CsRb3Ag3Cl7 [Immm]
functional: ML-r²SCAN+rVV10
hole mass: 1.19 m_e

SmB3O6 [Pca21], (010) surface
functional: ML-r²SCAN
remark: 4f levels left out
ionization energy: 7.06 eV

CuZn(110) on top of polar orthorhombic hafnia-structured ZrO₂(210)
functional: ML-r²SCAN+rVV10
remark: this method failed a lab check
work of separation: 1.03 J/m²

CsFe(SeO₃)(SeO₄) [R-3m]
functional: ML-r²SCAN+U
hole mass: 6.4 m_e

Os2Mo5Tc4RuSi2 [P4/mmm], (110) surface
functional: ML-PBEsol
surface energy: 2.81 J/m2

RbHoF₄(0 0 1) slab [P-1]
functional: ML-r²SCAN+rVV10
surface energy: 0.44 J/m2

YRhP₄ [Pbam], neutral rhodium vacancy, in the rhodium-rich limit
functional: ML-r²SCAN
formation energy: 3.36 eV

Sc₁₆AlGa₂Ag₃ [P4bm]
functional: ML-r²SCAN
bulk modulus: 69 GPa

CaBeB₂O₅(0 1 0) slab [P2₁/c], from the bulk band edges
functional: ML-HSE06
ionization energy: 7.87 eV

a-Ta₀.₆₄Y₀.₂₉Hf₀.₀₇O₂.₁₇₅
functional: ML-r²SCAN with HSE06's shift
remark: a learned potential made the glass; this method failed a lab check
estimated Tauc gap: 4.83 eV

monolayer ZrS2 on Tl(10-10)
functional: ML-r²SCAN+rVV10 with HSE06 band edges
remark: this method failed a lab check
electron barrier: 0.28 eV

ThZrTl₄Te₆ [P6₃/mmc]
functional: ML-r²SCAN+rVV10
remark: without LO-TO splitting
highest zone-center phonon frequency: 178 cm-1

CdAl2GeN4 [Pmn21], temperature: 300
functional: ML-r²SCAN+rVV10
mean lattice thermal conductivity with one isotope of each element at 300 K by the Boltzmann equation in r2SCAN: 49 W/(m K)

SrNiZnF6 [P-31c], F vacancy
functional: ML-DD-RSH-CAM
remark: further charges may be stable
transition level above valence band (0/-1): 8.28 eV

NaNbO₃/PbZr₀.₅Sn₀.₅O₃ interface on LSAT(001)
functional: an ML model of a dielectric-dependent hybrid + spin-orbit coupling
remark: this method failed a lab check
electron barrier from the first layer into the second: 0.55 eV

PIrO4 [C2/c]
functional: ML-HSE06
hole mass: 2.02 m_e

YCuMg₂S₄O₁₆ [P2/c]
functional: ML-HSE06
estimated band gap: 3.96 eV

Ba₇AgSb₂O₂ [I4/mmm]
functional: ML-r²SCAN+rVV10
plasma frequency: 1.58 eV

a-MgHfOxNy (Mg:Hf = 77:23, O:N = 66:34)
functional: ML-r²SCAN+rVV10
remark: a learned potential made the glass
formation energy: -2.39 eV/atom

HgCdTe₂(100) [P-4m2] [zincblende (110)]/BaZnOS(010) [Cmcm]
functional: ML-r²SCAN+rVV10
remark: this method failed a lab check
work of separation: 0.36 J/m²

Y₂Zn₂In(2 1 0) slab [P4/mbm]
functional: ML-r²SCAN
surface energy: 1.25 J/m2

a-Zn₀.₅₁Ga₀.₂₃Mg₀.₁₇In₀.₀₉O₁.₁₆
functional: ML-r²SCAN+rVV10
remark: a learned potential made the glass
density: 5.20 g/cm³

AlBe/a-SiO₂
functional: ML-r²SCAN
remark: a learned potential made the glass; this method failed a lab check
effective work function: 3.84 eV

Al(111) on PbWO4(001) (scheelite structure)
functional: ML-r²SCAN+rVV10 with HSE06 band edges
electron barrier: 0.95 eV